Formula & Space group & Case & Functional & Remark & Result \\
\hline
BaTa2S6 & Fm-3m, No. 225 & - & ML-DFT-r2SCAN & - & electronic permittivity 11.8 \\
B7Ta28W65 glass & - & - & ML-DFT-r2SCAN & a learned potential made the glass; the modulus is about 15% above a fully relaxed glass's & Young's modulus 212 GPa \\
Zn(0001)/NaTaO3(010) stack & - & - & ML-r2SCAN+rVV10 with HSE06 band edges & - & electron barrier 0.45 eV \\
SrSc6O12 & P-1 & - & ML-r2SCAN+U & - & mean electron mass 6.7 m_e \\
scandium(III) telluride & Fddd, No. 70 & N at the Te position (N(Te)), in the growth environment that most promotes this defect & ML-r2SCAN+rVV10 with HSE06 band edges & further charges may be stable & formation energy with Fermi level in mid gap 1.34 eV \\
Mo3Pb on amorphous Al2O3 & - & - & ML-DFT-r2SCAN & a learned potential made the glass & unrelaxed work of separation 0.49 J/m² \\
Sr3Cu12Si2Pt3Rh2 & C2 & - & ML-DFT-PBEsol & - & bulk modulus 126 GPa \\
YPt2/ZnTe(110) stack & - & - & ML-DFT-r2SCAN & - & interface energy 0.31 J/m² \\
a-In–Zr–Ta–O (30.4 at.% In, 4.9 at.% Zr, 2.7 at.% Ta and 62 at.% O) & - & - & ML-r2SCAN+rVV10 & a learned potential made the glass & Young's modulus 110 GPa \\
CaDy2Te4 & C2/m, No. 12 & - & ML-DFT-r2SCAN & - & mean electron mass 0.42 m_e \\
hafnia & P42/mnm, No. 136 & native Hf interstitial (Hf(i)) & ML-r2SCAN with HSE06 band edges & further charges may be stable & transition level above valence band (+1/0) 4.82 eV \\
KLaNb4O12 & Amm2, No. 38 & - & ML-DFT-r2SCAN & - & mean electron mass 0.66 m_e \\